Surrogate-model predictions

ML-estimated r2SCAN+rVV10 gives a film of trigonal Sc2C(0001) on tetragonal Cu2HgGeS4(103) (remark: this method failed a lab check: work of separation) a work of separation of 3.21 J/m².
ML-estimated r2SCAN+rVV10 gives a film of α-Pt2Si(101) on cubic YP(100) a work of separation of 1.91 J/m².
ML-estimated r2SCAN+rVV10 gives F-43m BAs(100) on P42/ncm AuI(001) a work of separation of 0.34 J/m².
ML-estimated r2SCAN+rVV10 predicts that a Ru(0001)/Zr-terminated SrZrO3(010) stack (remark: this method failed a lab check: a work of adhesion's change between two substrates) has a work of separation of 1.7 J/m².
ML-estimated r2SCAN+rVV10 predicts that a film of tetragonal MgF2(110) on rock-salt LiH(100) has a work of separation of 0.66 J/m².
ML-estimated r2SCAN+rVV10 gives a film of L-Mg2NF(001) on orthorhombic PtGeSe(010) a work of separation of 0.67 J/m².
ML-estimated r2SCAN+rVV10 predicts that a Pd(001)/Ta-terminated tungsten carbide-structured TaN(0001) stack (remark: this method has passed no lab check, and failed one on pairs that react) has a work of separation of 5.88 J/m².
ML-estimated r2SCAN+rVV10 predicts that a film of cubic Co2MnGa(110) on tetragonal AgGaS2(101) (remark: this method failed a lab check: work of separation) has a work of separation of 1.72 J/m².
ML-estimated r2SCAN+rVV10 gives Im-3m V(110) on P63/mmc Co(0001) a work of separation of 5.31 J/m².
ML-estimated r2SCAN+rVV10 gives a Ga(010)/TiN(001) stack (remark: this method has passed no lab check, and failed one on pairs that react) a work of separation of 1.24 J/m².
ML-estimated r2SCAN+rVV10 gives P21/m TaSe3(10-2) on Fm-3m BaTe(100) (remark: this method failed a lab check: work of separation) a work of separation of 0.37 J/m².
ML-estimated r2SCAN+rVV10 gives a film of hexagonal ZnS(10-10) [4H polytype] on monoclinic AlNbO4(001) a work of separation of 0.52 J/m².